Provenance: each value below was estimated by a machine-learned model emulating the named method, and none was calculated or measured. Some random noise has been added.

For reference, the ML-r²SCAN relaxed separation work (lower of the values for leaving the impurity on the film or on the substrate) for CaF2(111) (fluorite type) covered first with a sheet density of 1.1e15 Si atoms per cm² and then with Ti(0001) (remark: not checked against measurements) is 0.02 J/m^2.
At the ML-r²SCAN level, the interfacial work of separation (both surfaces relaxed, impurity retained by the one that binds it more strongly) for the Rh(111)-on-ZrO2(-111) (baddeleyite structure) interface carrying 8.3e14 atoms/cm² of Al (remark: not checked against measurements) is 1.5 J/m^2.
System: the Ru(0001)/LiF(001) (rock salt type) boundary decorated with B impurities at 9.2e14 cm⁻² (remark: not checked against measurements); functional: ML-r²SCAN; separation energy per unit area (after relaxation, impurity kept on the side that minimizes the energy): 0.41 J/m^2.
ML-r²SCAN+rVV10 | the Cu(111)/Pd2Si(0001) (Fe2P type) stack with Ti at 0.71 monolayer coverage between the layers (remark: this method has passed no lab check, and failed one on pairs that react) | relaxed adhesion energy (work per area to split the interface, minimized over which surface keeps the impurity) | about 3.7 J/m^2
Question: For Mo2C(111) (ζ-Fe2N type) coated with Cu(001), with 6.1e14 atoms/cm² of H at the boundary (remark: not checked against measurements), what is the interfacial work of separation in ML-r²SCAN? Answer: 1.98 J/m^2.
For reference, the ML-r²SCAN+rVV10 work of separation (relaxed separated slabs minus the joined interface, per unit area, with the impurity on its preferred side) for an overlayer of Ag(111) on NiGe(111) (MnP type) with an amount of Mg equivalent to 1.00 ML at the buried interface (remark: this method has passed no lab check, and failed one on pairs that react) is 2.17 J/m^2.
The ML-r²SCAN+rVV10 number for the relaxed work of separation of the Cu(001)/TaN(110) (rock salt structure) stack with B at 12.2 atoms per nm² between the layers (remark: this method has passed no lab check, and failed one on pairs that react) is about 3.62 J/m^2.
Entry for an interface holding 1.1e15 C atoms per square centimetre between In(101) and SiO2(101) (α-cristobalite structure) (remark: this method failed a lab check: a work of adhesion's change between two substrates): ML-r²SCAN+rVV10 relaxed adhesion energy (work per area to split the interface, minimized over which surface keeps the impurity) = about 0.3 J/m^2.
Here the relaxed work of separation for the interface between Cr(110) and Pd2Si(10-11) (Fe2P type) containing 9.4 atoms of Cr per square nanometre (remark: not checked against measurements) is given by ML-r²SCAN as 3.65 J/m^2.
In the case of the Sn(100)/NbN(001) (rock salt type) stack with Al at an areal density of 5.2 nm^-2 between the layers (remark: not checked against measurements), the relaxed adhesion energy (work per area to split the interface, minimized over which surface keeps the impurity) from ML-r²SCAN is 0.89 J/m^2.
In ML-r²SCAN, the relaxed work of separation (impurity left on the energetically preferred surface) associated with Pd(111) deposited over Cl at a dose of 1.2e15 cm^-2 on Hf-terminated SrHfO3(101) (orthorhombic perovskite type) (remark: not checked against measurements) is 0.5 J/m^2.
Evaluating the relaxed work of adhesion for Pt(111) in contact with Pt-terminated PtCoO2(0001) (delafossite type) across an interface containing F at an areal density of 8.3 nm^-2 (remark: not checked against measurements) with ML-r²SCAN gives 1.43 J/m^2.
For the NiAl(110)/LaScO3(100) (orthorhombic perovskite type) stack with a sheet density of 1.1e15 P atoms per cm² between the layers (remark: this method failed a lab check: a work of adhesion's change between two substrates), we find the ML-r²SCAN+rVV10 film-substrate work of separation (including relaxation, with the impurity remaining on the surface where it is more stable) to be about 1.0 J/m^2.
The value we adopt for the ML-r²SCAN+rVV10 work of separation of the AgMg(110)/ZnTiO3(0001) (ilmenite type) stack with 7.9 atoms of H per square nanometre between the layers (remark: this method failed a lab check: a work of adhesion's change between two substrates) is 1.54 J/m^2.
The ML-r²SCAN+rVV10 work of separation after relaxation for Pd(001) on Li3PO4(010) (lithiophosphate type) with 11.4 O atoms per square nanometre trapped beneath the film (remark: this method failed a lab check: a work of adhesion's change between two substrates) is 0.7 J/m^2.
With ML-r²SCAN, the interfacial work of separation for Pt(111) bonded to O-terminated PtCoO2(0001) (delafossite type) with 8.3 O atoms per square nanometre in between (remark: not checked against measurements) is 0.07 J/m^2.
ML-r²SCAN+rVV10 | Fe(110) bonded to MgSiN2(100) (β-NaFeO2 type) with 3.1 atoms/nm² of N in between (remark: this method failed its lab check) | relaxed interfacial work of separation | 2.45 J/m^2
Within the ML-r²SCAN+rVV10 approximation, the relaxed interfacial work of separation for a layer of Cu(111) on a substrate of Cu2O(111) (cuprite type) with 1.2e15 atoms/cm² of O sandwiched between them (remark: this method failed a lab check: a work of adhesion's change between two substrates) takes the value 1.6 J/m^2.
